{"compound": "AlAs0.0625P0.9375/In0.4375Al0.1875Ga0.375P on GaAs(001)", "method": "ML-HSE06 with spin–orbit coupling", "remark": "this method failed a lab check", "electron barrier from the first layer into the second [eV]": 0.6}
{"compound": "Zn0.8125Mg0.1875Te/Zn0.4375Cd0.5625S0.5625Se0.0625Te0.375, pseudomorphic on GaSb(001)", "method": "ML-HSE06 with spin–orbit coupling", "remark": "this method failed a lab check", "electron barrier from the first layer into the second [eV]": -1.0}
{"compound": "Si0.34375Ge0.625Sn0.03125/In0.75Ga0.25P, pseudomorphic on AlAs0.9375Sb0.0625(001)", "method": "ML-HSE06 with spin–orbit coupling", "remark": "this method failed a lab check", "electron barrier from the first layer into the second [eV]": 0.1}
{"compound": "InP/In0.3125Al0.6875As0.9375P0.0625, pseudomorphic on GaP0.5625Sb0.4375(110)", "method": "ML-HSE06 with spin–orbit coupling", "remark": "this method failed a lab check", "electron barrier from the first layer into the second [eV]": 0.4}
{"compound": "In0.0625Ga0.9375As/Al0.625Ga0.375As0.3125P0.6875, pseudomorphic on InP(001)", "method": "ML-HSE06 with spin–orbit coupling", "remark": "this method failed a lab check", "electron barrier from the first layer into the second [eV]": 0.3}
{"compound": "In0.125Ga0.875As0.8125P0.1875/In0.125Ga0.875As on In0.125Ga0.875As(001)", "method": "ML-HSE06 with spin–orbit coupling", "remark": "this method failed a lab check", "electron barrier from the first layer into the second [eV]": -0.1}
{"compound": "In0.625Ga0.375As0.1875P0.8125/Al0.3125Ga0.6875As on GaAs(001)", "method": "ML-HSE06 with spin–orbit coupling", "remark": "this method failed a lab check", "electron barrier from the first layer into the second [eV]": 0.3}
{"compound": "Zn0.3125Mg0.6875S0.9375Te0.0625/GaAs0.9375P0.0625, pseudomorphic on GaAs(001)", "method": "ML-HSE06 with spin–orbit coupling", "remark": "this method failed a lab check", "electron barrier from the first layer into the second [eV]": -0.3}
{"compound": "Ge/Si0.71875Ge0.1875Sn0.09375 on Si0.875Sn0.125(001)", "method": "ML-HSE06 with spin–orbit coupling", "remark": "this method failed a lab check", "electron barrier from the first layer into the second [eV]": -0.3}
{"compound": "In0.0625Al0.625Ga0.3125P/In0.3125Ga0.6875P on GaP(001)", "method": "ML-HSE06 with spin–orbit coupling", "remark": "this method failed a lab check", "electron barrier from the first layer into the second [eV]": 0.3}
{"compound": "AlSb/In0.5Al0.375Ga0.125As, pseudomorphic on InP(001)", "method": "ML-HSE06 with spin–orbit coupling", "remark": "this method failed a lab check", "electron barrier from the first layer into the second [eV]": -0.5}
{"compound": "In0.5625Ga0.4375As/Hg0.0625Cd0.9375Se, pseudomorphic on GaSb(001)", "method": "ML-HSE06 with spin–orbit coupling", "remark": "this method failed a lab check", "electron barrier from the first layer into the second [eV]": 0.2}